Rough figures, taken from calculations and perturbed at random.

With approximate DFT (r2SCAN), the migration barrier (in all three dimensions) for the Ga–vacancy pair moving on the C sublattice in carbon (Fd-3m, No. 227, diamond-cubic, doubly negative, unpaired electrons: 1) (remark: r2SCAN's barrier changed by -0.39 eV from the smaller supercell to the larger, so it may not be converged in the cell's size) is 8.13 eV.
At the approximate hybrid DFT (HSE06) level, the energy relative to the main interface site (in place of Ge, in the interior of Ge) for In in place of Ge or Si at the interface of Ge on Si0.25Ge0.75(001) (1.59×10¹⁴ per cm²) (remark: the alloy is an ordered stand-in) is -0.05 eV.
At the approximate hybrid DFT (HSE06) level, the metastable transition level below conduction band (-1/-2) for the (Zr(Hf)–Ca(Hf)) defect complex in monoclinic hafnium oxide (P21/c, No. 14) is 4.9 eV.
What does approximate PBE0 give for the transition level above valence band (+1/0) of Mg on Al's site next to Mg on Al's site in alpha-Al2O3 (R-3c)? 0.61 eV.
With the approximate DFT (r2SCAN) functional, the transition level above valence band (-1/-2) for a vacancy of B next to interstitial H in h-BN (P63/mmc) works out to 3.33 eV.
In the approximate hybrid DFT (HSE06) description of the (Hf(Al)–Ca(Al)) defect complex in aluminum nitride, the transition level above valence band (+2/+1) is about 0.1 eV.
Next is the junction between SiGe (Ge content 78.125%) and Ge, strained to Si0.0625Ge0.9375 (001), where approximate HSE06+SOC puts the electron barrier from the first layer into the second at about 0.1 eV.
Based on approximate hybrid DFT (HSE06), the conduction band offset (GaP less Si) for the GaP/Si(001) heterointerface is estimated at about 0.56 eV.
